Machine-learning estimates, not calculations

[surrogate HSE] 4H-SiC, V(Si)-mediated Nb(Si) diffusion, q = -2: migration barrier = 3.62 eV
[surrogate HSE] tetragonal ZrO2, diffusion of interstitial aluminum, q = +1: migration barrier = 1.78 eV